Machine-learning estimates, not calculations

Fd-3m Si(111) on Pnma Ca2GeO4(100) was studied in estimated r2SCAN+rVV10, where its work of separation equals 1.07 J/m². V(110) on OsO2(110) (rutile structure) was studied in estimated r2SCAN+rVV10 (remark: this method has passed no lab check, and failed one on pairs that react), where its work of separation equals 5.2 J/m².